{"compound": "Ag3PS4 (010)/RbPrSe2 (10-14) heterointerface", "method": "ML-r²SCAN+rVV10 with HSE06 band edges", "remark": "4f levels left out", "ΔEv (Ag3PS4 relative to RbPrSe2) [eV]": -0.27}
{"compound": "SnO2 (101)/MgS (100) heterointerface", "method": "ML-r²SCAN+rVV10 with HSE06 band edges", "ΔEv (SnO2 relative to MgS) [eV]": -1.58}
{"compound": "Si2N2O (100)/BeS (110) heterointerface, fit 2", "method": "ML-r²SCAN+rVV10 with HSE06 band edges", "ΔEv (Si2N2O relative to BeS) [eV]": -0.84}
{"compound": "RuSb2 (110)/CaGeN2 (110) heterointerface", "method": "ML-r²SCAN+rVV10 with HSE06 band edges", "ΔEv (RuSb2 relative to CaGeN2) [eV]": 1.12}
{"compound": "I-42d ZnSnP2(100) on C2/m Ga2O3(100)", "method": "ML-r²SCAN+rVV10 with HSE06 band edges", "ΔEv (ZnSnP2 relative to Ga2O3) [eV]": 2.68}
{"compound": "Sm2O2Te (103)/ZnSe (110) heterointerface", "method": "ML-r²SCAN+rVV10 with HSE06 band edges", "remark": "4f levels left out", "ΔEv (Sm2O2Te relative to ZnSe) [eV]": 0.64}
{"compound": "Bi2Se3O10 (100)/TaON (11-1) heterointerface", "method": "ML-r²SCAN+rVV10 with HSE06 band edges", "ΔEv (Bi2Se3O10 relative to TaON) [eV]": -1.43}
{"compound": "Fd-3m MgRh2O4(110) on I-42d AgAlTe2(101)", "method": "ML-r²SCAN+rVV10 with HSE06 band edges", "ΔEv (MgRh2O4 relative to AgAlTe2) [eV]": -1.13}